Surrogate-model predictions

ML-estimated r2SCAN+rVV10 gives Cmcm NiB(010) on Fm-3m LaN(100) (remark: this method failed a lab check: work of separation) a W$_{sep}$ of 1.6 J/m2.

ML-estimated r2SCAN+rVV10 predicts that the Pd(001)/diamond-type C(001) interface (remark: this method failed its lab check) has a W$_{sep}$ of 3.33 J/m2.